None of the values below was calculated or measured; each is a machine-learned estimate of what the named method would yield. Some random noise has been added.

Next is the TiN(001)/V2C(110) (ζ-Fe2N structure) boundary decorated with 5.5e14 Cl atoms per square centimetre (remark: not checked against measurements), where estimated r2SCAN puts the film-substrate work of separation (including relaxation, with the impurity remaining on the surface where it is more stable) at 0.3 J/m2.
This section concerns the 1NN complex of the Ba-on-Si substitution with Cr occupying one Si site in SiGe, ordered as zinc blende (the real alloy is random), whose neutral-pair binding energy in estimated HSE06 is 1.0 eV.
If estimated r2SCAN is used for RhGa on Si(111) with one Zn atom in an interstitial position at the interface (remark: an idealized interface), the resulting interface segregation energy is about -2.6 eV.
For the Ag_i defect held at the BiV cluster in silicon, the trapping energy (energy released when the neutral cluster binds one more neutral interstitial) at the estimated HSE06 level of theory is 3.4 eV.
The estimated HSE06 result for the pair binding strength (energy by which the neutral pair lies below its separate neutral constituents) of the Pt interstitial adjacent to P on the O sublattice in rhombohedral LaAlO3 is 4.62 eV.
The predicted impurity-modified work of separation for TiAl(101) in contact with rhombohedral trifluoride-type AlF3(01-12) across an interface containing O at an areal density of 6.9 nm^-2 (remark: not checked against measurements), using estimated r2SCAN, is 0.4 J/m².
[estimated r2SCAN+rVV10] The work of separation for a layer of Ni(111) on a substrate of baddeleyite-type ZrO2(001) with S at 2.5 atoms per nm² sandwiched between them (remark: this method failed a lab check: a work of adhesion's change between two substrates) is about 0.87 J/m².
Within the estimated r2SCAN approximation, the segregation energy per dopant atom for one Ti atom in an interstitial position sitting between the Mo film and the SiGe(001) surface (remark: an idealized interface) takes the value -1.9 eV.
Turning to CuPd(110) bonded to WO2(100) (tugarinovite structure) with 1.4e15 atoms/cm² of S in between (remark: this method has passed no lab check, and failed one on pairs that react), the estimated r2SCAN+rVV10 separation energy per unit area (after relaxation, impurity kept on the side that minimizes the energy) amounts to 1.9 J/m2.
At the estimated r2SCAN level, the interface segregation energy (referenced to the dopant inside the semiconductor, negative if the best interface site attracts it) for the Au2Ga/Si(110) interface with a substitutional Al atom (remark: an idealized interface) is -1.27 eV.
Estimated HSE06 puts the neutral-pair binding energy for Mn on the Ca sublattice next to the Cr_i defect in CaF2 (Fm-3m) at about 4.49 eV.
Note that the estimated HSE06 binding energy (cost of moving the two defects far apart, all species neutral) for SiGe, ordered as zinc blende (the real alloy is random) containing the Br_Si substitutional defect and one Au atom in place of a host Si atom as nearest neighbours is about 1.79 eV.
Method: estimated HSE06; property: binding energy (neutral pair relative to its separate neutral parts, positive if bound); structure: the nearest-neighbour pair of the N_i defect and W on the Si sublattice in SiGe, ordered as zinc blende (the real alloy is random); value: 1.7 eV.
The pairwise binding energy that estimated HSE06 assigns to HfSiO4 (I41/amd) containing an interstitial S atom and a single F atom replacing O as nearest neighbours (remark: all defects neutral) is about 3.50 eV.
